Machine-learning estimates, not calculations

compound; functional; remark; work of separation [J/m²]
ZrB12(100) (Fm-3m)/HfRu(100) (Pm-3m); ML-predicted r2SCAN+rVV10; -; 4.88
Fe3Al2Si4(010) (Cmcm)/ZrAl3(101) (I4/mmm); ML-predicted r2SCAN+rVV10; -; 3.08
P63/mmc Mg(10-11) on Cmcm V2B3(010); ML-predicted r2SCAN+rVV10; -; 3.22
Bi(0001) on Mo2B(101) (CuAl2 structure); ML-predicted r2SCAN+rVV10; this method has passed no lab check, and failed one on pairs that react; 1.89
NaH(100) (Fm-3m)/SnO(001) (P4/nmm); ML-predicted r2SCAN+rVV10; -; 0.17
NdNbO4(010) (C2/c)/MoTe2(0001) (P63/mmc); ML-predicted r2SCAN+rVV10; -; 0.3
Co2B(110) (I4/mcm)/InP(111)B (F-43m); ML-predicted r2SCAN+rVV10; this method failed a lab check: work of separation; 3.52
BaTiO3(11-20) (R3m)/YSF(10-10) (P63/mmc); ML-predicted r2SCAN+rVV10; -; 1.23